## PrHgIn [No. 189]
ML-r2SCAN results
room-temperature resistivity: 62 micro-ohm cm

## NaLiSc2Te4 [Cccm]
ML-HSE06 results
estimated band gap: 1.16 eV